Estimates, from a fitted model

Columns: ML-estimated volume per atom [Å³/atom]; ML-estimated coefficient of thermal expansion [ppm/°C]; ML-estimated total thermal conductivity [W/(m K)]; ML-estimated formation enthalpy [eV/atom]
ZrSeO5 (P21/m) is 14.78 7.1 4.58 -2.07
Tl2SbBr6 is 32.5 32.3 0.56 -0.76
Li7P3Se11 is 22.4 22.0 1.65 -0.83
C8H9Cl3O2Se is 12.26 29.6 1.55 -0.21
Sr2N2O7 is 13.66 25.3 1.33 -1.59
Y2CrN3 is 12.70 8.9 5.3 -1.51
NaTiAsO5 is 12.59 10.8 3.07 -2.34
HgZr5IH6Cl4 is 16.86 16.8 4.80 -1.11
Rb2H5C6SClO5 is 13.58 28.8 1.32 -0.78
Fe6Ge5Rh is 13.19 14.2 5.6 -0.18
MnW2BiO8 (P-1) is 12.96 8.9 1.75 -2.05
YbEuGe4O7 is 15.04 11.4 2.68 -2.25
MnAs2Se2O is 22.7 12.9 1.57 -0.63
SnCe2ZnS5 is 23.0 13.4 0.96 -1.67
Li2NaInO4 is 10.63 20.1 3.56 -1.80
ZrNi2Se2 is 17.31 13.7 6.7 -0.87
Ti5CuSb3 is 17.83 11.9 7.4 -0.57
Rb3Bi2Cl9 is 32.0 33.2 0.375 -1.58
Mg2BiPS6 is 22.2 12.7 1.10 -0.87
Sc0.51Nb0.49Fe2 is 13.79 10.7 14.1 -0.19
CoN2 is 8.20 8.2 40.2 0.24
Li2Tb3Ge3 is 21.0 14.1 3.29 -0.81
RbHHfN2O2 is 14.94 18.3 1.66 -1.57
KCe5C2Br10 is 29.9 19.8 0.82 -1.95